Estimates from a network trained on simulations for materials that may not exist:

| crystal | symmetry | system | method | ionization potential [eV] |
|---|---|---|---|---|
| Ge1 S4 Sn2 Sr1 (01-12) | P3221, no. 154 | - | ML-DFT (r2SCAN) | 4.7 |
| Ca1 S3 Sn1 (101) | Pnma, no. 62 | - | ML-r2SCAN+rVV10 | 6.0 |
| Cs3 S6 Sc2 Tl1 (010) | C2/c, no. 15 | - | ML-DFT (r2SCAN) | 4.4 |
| AlOF (aluminum oxyfluoride) | Pnma, no. 62 | (010) slab | ML-DFT (r2SCAN) | 8.6 |
| Ba1 Ca1 O10 Si4 (201) | P4/ncc, no. 130 | - | ML-DFT (r2SCAN) | 5.8 |
| SrSO4 | Pnma | (001) surface | ML-DFT (r2SCAN) | 7.5 |
| C1 O4 W1 (201) | P213, no. 198 | - | ML-r2SCAN+U+rVV10 | 7.3 |
| Mn3 S6 Sb2 (100) | Cmc21, no. 36 | - | ML-r2SCAN+rVV10 | 5.3 |
| B6 Cs3 Nb2 O18 Ta1 (100) | P-1, no. 2 | - | ML-DFT (r2SCAN) | 5.8 |
| As1 Ba1 Rb1 S4 (001) | P21/m, no. 11 | - | ML-r2SCAN+rVV10 | 4.5 |
| La1 S3 Y1 (121) | Pnma, no. 62 | - | ML-DFT (r2SCAN) | 5.9 |
| Cs5 In1 S4 (11-1) | P21/c, no. 14 | - | ML-r2SCAN+rVV10 | 3.1 |
| Ba1 Ca1 S4 Si1 (20-1) | P21/m, no. 11 | - | ML-r2SCAN+rVV10 | 4.7 |
| Ca1 O8 Th1 V2 (102) | I-4, no. 82 | - | ML-DFT (r2SCAN) | 7.0 |
| Fe11 Mn2 O13 (011) | Immm, no. 71 | - | ML-DFT (r2SCAN) | 3.7 |
| La4YIn3O12 | C2/m | (13-1) surface | ML-DFT (r2SCAN) | 5.6 |